# Learned estimates of DFT results for possibly hypothetical materials (not simulated directly)

We ran ML-r2SCAN with hybrid band edges on the monolayer MoTe2–Nb0.5Ge0.5N1.17 interface (remark: a learned potential made the glass; this method failed a lab check) and found that its electron barrier is 0.1 eV.
When the InAlAs2–Nb0.7Ga0.3O2.2 interface is calculated with ML-r2SCAN with hybrid band edges (remark: a learned potential made the glass; this method failed a lab check), the electron barrier is 0.6 eV.
When the monolayer WSe2–Tl0.7B0.3O1.5 interface is calculated with ML-r2SCAN with hybrid band edges (remark: a learned potential made the glass; this method failed a lab check), the electron barrier is 0.4 eV.
We ran ML-r2SCAN with hybrid band edges on amorphous Zr0.8Ta0.2O2.1 on 4H-SiC (remark: a learned potential made the glass; this method failed a lab check) and found that its electron barrier is 0.3 eV.
When the GaN–Ga0.8Si0.2O1.6 interface is calculated with ML-r2SCAN with hybrid band edges (remark: a learned potential made the glass; this method failed a lab check), the electron barrier is 1.0 eV.
When amorphous Ti0.7P0.3O2.15 on GaN is calculated with ML-r2SCAN with hybrid band edges (remark: a learned potential made the glass; this method failed a lab check), the electron barrier is 1.2 eV.
We ran ML-r2SCAN with hybrid band edges on the Si–Ga0.9Mg0.1O1.45 interface (remark: a learned potential made the glass; this method failed a lab check) and found that its electron barrier is -0.4 eV.
When the Ge7Sn–CaO interface is calculated with ML-r2SCAN with hybrid band edges (remark: a learned potential made the glass; this method failed a lab check), the electron barrier is 2.4 eV.